Approximate values from a learned model for possibly hypothetical materials:

ML-r2SCAN with HSE06 band edges predicts that Nb3Ga on SiGe(110) (remark: this method failed a lab check) has a Schottky barrier Φn of 0.5 eV.